Formula, Symmetry, Method, Remark, Result
CoGa3 on diamond(001), -, ML-r2SCAN with HSE06 band edges, this method failed a lab check, electron barrier 4.6 eV
SrCuGe2Pd, P4/nmm, ML-DFT (r2SCAN), -, shear modulus 36 GPa